Estimates, from a fitted model

# ML-estimated energy gap [electronvolts]; ML-estimated modulus of compression [GPa]; ML-estimated point of fusion [K]; ML-estimated energy of formation [eV/atom]; ML-estimated highest phonon frequency [cm⁻¹]
Fe1.97Cu0.03O3 | 2.20 209 1739 -1.70 643
K1 O6 Sc1 Ti2 | 3.39 130 1766 -3.28 836
CsPbBr0.25Cl2.75 | 2.89 19.3 814 -1.64 179
H1 N1 Sr1 (#216) | 2.66 51 1068 -0.77 3151
Cd0.9Hg0.1Te | 1.11 40.6 1231 -0.47 157
Ga1 Na1 S2 (#225) | 3.49 35.8 1173 -1.18 369
Ge0.6Sn0.4S | 1.37 36.9 899 -0.45 320
CsBr0.6Cl0.4 | 7.25 16.7 864 -2.18 107
Mn2 O1 Sb2 Zn2 | 0.49 55 1111 -0.61 369
BaO1.9Te0.1 | 3.39 81 1633 -2.29 790
Ba3.76Sr0.24InAgSe6 | 2.26 42.1 1434 -1.69 209
Al0.6Sn0.4P2 | 1.03 70 1170 -0.34 458
Cu3NbS3.81Se0.19 | 2.54 43.6 1403 -0.71 433
Cs0.96Tl0.04YCdSe3 | 2.47 25.3 1398 -1.54 221
YRe3O12 | 3.77 36.9 1017 -2.06 1068
Er3Mg0.5SiSe0.02S6.98 | 2.72 76 1571 -1.87 529